Calculated results with some random noise added

{"compound": "2H-MoS2", "system": "complex of C at the S position and Ti at the Mo position", "method": "approximate hybrid DFT (HSE06)", "binding energy of the complex for (C_S-Ti_Mo)′′ formed from C_S× + Ti_Mo′′ (positive if bound) [eV]": 0.15}
{"compound": "zinc blende GaP", "system": "gallium–phosphorus divacancy", "method": "approximate hybrid DFT (HSE06)", "ε(+2/+1) − E_v [eV]": 0.31}
{"compound": "α-quartz SiO2", "space_group": "P3_221, No. 154", "system": "complex of C at the Si position and N at the O position", "method": "approximate hybrid DFT (HSE06)", "binding energy of the complex for neutral pair from neutral constituents (positive if bound) [eV]": 0.96}
{"compound": "α-SnO", "space_group": "P4/nmm, No. 129", "system": "complex of F at the O position and K at the Sn position", "method": "approximate hybrid DFT (HSE06)", "binding energy of the complex for (F_O-K_Sn)× formed from F_O• + K_Sn′ (positive if bound) [eV]": 0.21}